Machine-learning estimates, not calculations

Formula & Space group & Case & Method & Result \\
\hline
polar orthorhombic HfO2 & - & vacancy-assisted Re on Hf sites (with V_Hf) in charge state -3 & ML-predicted r2SCAN & migration barrier 3.09 eV \\
InGaAs2 & P-4m2 & He migration by the interstitial mechanism, ordered zinc-blende, charge +2 & surrogate r2SCAN & rate-limiting migration barrier 0.66 eV \\
SiC & F-43m & manganese hopping via vacancies, 3C, on Si's site, paired with a vacancy of Si, charge +2 & estimated HSE06 & migration enthalpy 5.89 eV \\
wurtzite GaN & - & vacancy-assisted Sr on Ga sites (with V_Ga) carrying total charge -4 & surrogate HSE06 & kinetic barrier to long-range diffusion 2.66 eV \\
α-Al2O3 & - & Sb_Al with a neighbouring V_Al in charge state -1 & estimated r2SCAN & long-range migration barrier 2.65 eV \\
Ir & Fm-3m & P on the Ir site paired with a Ir vacancy, fcc & ML-estimated r2SCAN & migration energy 1.59 eV \\
wurtzite ZnO & - & diffusing Re interstitials with charge +3 & ML-estimated r2SCAN & activation energy for migration 1.22 eV \\
Si3N4 & P63/m & C migration by the interstitial mechanism, β-phase, charge -2 & ML-HSE06 & kinetic barrier to long-range diffusion 1.23 eV \\
silicon & - & Au_int, q = -1 & surrogate r2SCAN & migration energy 0.51 eV \\
fluorite-type NiSi2 & - & Mo_Si bound to a nearest-neighbour Si vacancy & estimated r2SCAN & migration enthalpy 1.87 eV \\
ZnSe & - & vacancy-mediated As_Se (V_Se partner) carrying total charge -1, zinc-blende & ML-estimated r2SCAN & hopping barrier for long-range diffusion 2.36 eV \\
SnO & P4/nmm & interstitial W diffusion, tetragonal, charge +3 & ML-r2SCAN & migration enthalpy 1.28 eV \\
CoSi2 & - & In_Si–V_Si complex, fluorite-type & estimated r2SCAN & migration enthalpy 2.15 eV \\
AlAs & F-43m & Co on interstitial sites in the +2 charge state, zinc-blende & estimated HSE06 & energy barrier for diffusion (excluding formation) 0.7 eV \\
Ge & Fd-3m & interstitially diffusing Y [+1], diamond-cubic & ML-estimated r2SCAN & migration barrier 1.34 eV \\
MoS2 & P63/mmc & Ta in interstitial configuration with charge 0, bulk 2H & surrogate r2SCAN & energy barrier for diffusion (excluding formation) 1.62 eV \\
rutile germanium dioxide & P4$_{2}$/mnm, #136 & diffusion of interstitial vanadium, 3+ charge state & estimated r²SCAN & migration barrier 1.04 eV \\
ZrSiO4 & I41/amd & Pd_int(+2), zircon-type & ML-estimated r2SCAN & migration enthalpy 0.79 eV \\
Ga1 P1 & - & vanadium interstitial migration, q=+1 & ML-estimated r²SCAN & migration barrier 1 eV \\
La2O3 & - & vacancy-mediated Cl_O (V_O partner) with charge -1, hexagonal & ML-r2SCAN & migration barrier 2.7 eV \\
LiTaO3 & R3c & Si_O–V_O pair carrying total charge 0, rhombohedral & estimated HSE06 & activation energy for migration 2.68 eV \\
ZnTe & F-43m & interstitial Ta diffusion, zinc-blende, charge +2 & estimated HSE06 & migration energy 1.51 eV \\
YF3 & Pnma & Sn(i) carrying total charge 0, orthorhombic & ML-estimated HSE06 & rate-limiting migration barrier 0.66 eV \\
Cu2O & - & Cr_i carrying total charge +1, cuprite & surrogate HSE06 & diffusion barrier 0.52 eV \\
zinc-blende InP & - & Ge_i with charge 0 & ML-r2SCAN & hopping barrier for long-range diffusion 0.81 eV \\
tetragonal ZrO2 & - & vacancy-mediated Ta_Zr (V_Zr partner) with charge -3 & estimated r2SCAN & long-range migration barrier 3.4 eV \\
SnO2 & P42/mnm & interstitial Cr with charge +4, rutile & ML-predicted r2SCAN & migration energy 1.28 eV \\
BeO & P63mc & vacancy-mediated chlorine diffusion, wurtzite, on O's site, paired with a vacancy of O, charge +1 & ML-HSE06 & energy barrier for diffusion (excluding formation) 5.17 eV \\
YOF & R-3m & Cr in interstitial configuration, q = +2, rhombohedral & surrogate HSE06 & long-range migration barrier 2.02 eV \\
GaSb & F-43m & mobile interstitial Ca carrying total charge +2, zinc-blende & estimated r2SCAN & migration barrier 1.31 eV \\
MgO & Fm-3m & Nb on interstitial sites in charge state +2, rock-salt & surrogate r2SCAN & long-range migration barrier 1.66 eV \\
fcc Cu & - & vacancy-mediated B_Cu (V_Cu partner) & ML-predicted r2SCAN & migration energy 0.91 eV \\